Values estimated by a neural network for possibly hypothetical materials

When monoclinic TaON(100) grown on cubic ZnS(100) is calculated with ML-r2SCAN+rVV10, the interfacial dipole is -0.21 eV. We ran ML-r2SCAN+rVV10 on F-43m GaAs(110) on Cmc21 BaZnF4(010) and found that its interfacial dipole is 1.29 eV. We ran ML-r2SCAN+rVV10 on trigonal SrMg2N2(0001) grown on orthorhombic K2S3(100) and found that its interfacial dipole is -0.68 eV. When Cc Cu2GeSe3(010) on Imma Zn2SnO4(100) [spinel (110)] is calculated with ML-r2SCAN+rVV10, the interfacial dipole is 0.13 eV. We ran ML-r2SCAN+rVV10 on Cmcm ZrTe5(010) on Fm-3m SrO(100) and found that its interfacial dipole is 0.74 eV. When cubic Mg2Ge(110) grown on InSe(0001) [P6_3/mmc] is calculated with ML-r2SCAN+rVV10, the interfacial dipole is -0.37 eV. When rhombohedral InF3(01-12) grown on cubic RuTe2(111) is calculated with ML-r2SCAN+rVV10, the interfacial dipole is 1.33 eV. When Fm-3m Na2S(111) on Pnma YCuS2(101) is calculated with ML-r2SCAN+rVV10, the interfacial dipole is -1.78 eV. When F-43m SiC(110) on R-3m Ba2PCl(10-14) is calculated with ML-r2SCAN+rVV10, the interfacial dipole is 2.51 eV. We ran ML-r2SCAN+rVV10 on Pm-3m ZrIr3(110) on Fm-3m Rb2Se(110) and found that its interfacial dipole is 2.65 eV. When P4/nmm LiOH(001) on P41212 TeO2(100) is calculated with ML-r2SCAN+rVV10, the interfacial dipole is -0.65 eV. We ran ML-r2SCAN+rVV10 on orthorhombic Tl2BeF4(001) grown on rhombohedral LiRhO2(10-14) and found that its interfacial dipole is -0.41 eV. We ran ML-r2SCAN+rVV10 on I4/mmm Tb2O2Te(101) on F-43m InAs(100) and found that its interfacial dipole is -1.87 eV. When cubic Al(111) grown on cubic KHgF3(110) is calculated with ML-r2SCAN+rVV10, the interfacial dipole is -0.96 eV. We ran ML-r2SCAN+rVV10 on R-3m MgAl2Se4(0001) on Fm-3m SrS(100) and found that its interfacial dipole is 0.03 eV. We ran ML-r2SCAN+rVV10 on cubic CsBr(110) grown on cubic C(100) and found that its interfacial dipole is -0.82 eV. When hexagonal MoP(10-10) grown on cubic CdTe(110) is calculated with ML-r2SCAN+rVV10, the interfacial dipole is 0.98 eV. We ran ML-r2SCAN+rVV10 on Fd-3m TiW(110) [bcc (110)] on Pnma LaLuO3(100) and found that its interfacial dipole is 2.48 eV. When cubic RhSi(111) grown on orthorhombic Ag2SO4(001) is calculated with ML-r2SCAN+rVV10, the interfacial dipole is -0.23 eV. We ran ML-r2SCAN+rVV10 on P63mc ZnS(0001)A [4H polytype] on P21212 As2SO6(001) and found that its interfacial dipole is 0.32 eV. We ran ML-r2SCAN+rVV10 on tetragonal NbRu(110) grown on orthorhombic Zn2PN3(100) and found that its interfacial dipole is 0.82 eV. When tetragonal SrHBr(001) grown on tetragonal ThOSe(001) is calculated with ML-r2SCAN+rVV10, the interfacial dipole is -0.14 eV. We ran ML-r2SCAN+rVV10 on trigonal PdTe2(0001) grown on HfO2(110) [Pca2_1] and found that its interfacial dipole is 0.18 eV. We ran ML-r2SCAN+rVV10 on P3221 SiO2(01-11) on P21/c LaTaO4(001), fit 2 and found that its interfacial dipole is 2.74 eV. When I4/mmm K2MgH4(001) on I-42m Cu2ZnGeS4(110) is calculated with ML-r2SCAN+rVV10, the interfacial dipole is -1.91 eV. We ran ML-r2SCAN+rVV10 on cubic K(111) grown on trigonal La2O3(0001) and found that its interfacial dipole is 0.31 eV. We ran ML-r2SCAN+rVV10 on cubic Mg2Si(111) grown on tetragonal Ca2ZnN2(001) and found that its interfacial dipole is 1.77 eV. When trigonal GeO2(10-10) grown on hexagonal CdS(0001)A is calculated with ML-r2SCAN+rVV10, the interfacial dipole is 1.76 eV. When Pmmn TaNi3(001) on Cm B4C(010) is calculated with ML-r2SCAN+rVV10, the interfacial dipole is 0.26 eV. We ran ML-r2SCAN+rVV10 on orthorhombic CuSe2(010) grown on cubic CsHgF3(100) and found that its interfacial dipole is -0.52 eV. When tetragonal Ag2BaGeS4(001) grown on tetragonal SrAu2O4(112) is calculated with ML-r2SCAN+rVV10, the interfacial dipole is -0.59 eV. When tetragonal ZnF2(110) grown on tetragonal BaTiO3(110), fit 2 is calculated with ML-r2SCAN+rVV10, the interfacial dipole is 1.29 eV.